Estimates from a network trained on simulations for real and hypothetical materials

Compound; Space group; Case; Functional; Remark; Result
NiRu3Ga4; Pmmm; (100) surface; ML-r2SCAN; -; workfunction 4.71 eV
orthorhombic YF₃; #62; O replacing F; ML-DD-RSH-CAM; further charges may be stable; (0/+) donor level above the valence band 3.99 eV
amorphous Co-Ba-B (29 at.% Ba and 15 at.% B, balance Co); -; -; ML-r2SCAN; a learned potential made the glass; formation energy 0.01 eV per atom
tetragonal NaIrMg (0 0 1) surface; #129; -; ML-r2SCAN; -; workfunction 2.42 eV
a-La₀.₆Nb₀.₄O₁.₉ in contact with 4H-SiC; -; -; ML-r2SCAN with hybrid band edges; "a learned potential made the glass; this method failed a lab check"; electron injection barrier 0.01 eV
Sc2TeSCl2; P2/c; -; ML-r2SCAN; -; r2SCAN electronic dielectric constant 5.83
amorphous Si₁₇.₆Ta₁₆.₂O₄₇N₁₉.₂; -; -; an ML model of a learned potential; -; mass density (ρ) 5.04 g cm⁻³
Hf2Ir2BiSb; Pm; -; ML-r2SCAN; -; average LTC at 300 K excluding isotope scattering, from r2SCAN Boltzmann transport calculations 11.4 W/(m·K)